Estimates for ideal, clean interfaces

Crystal  Functional  Remark  Ideal work of separation [J m⁻²]
P6422 TaSi2(0001) on F-43m InP(111)B  ML-r²SCAN+rVV10  this method failed a lab check: work of separation  2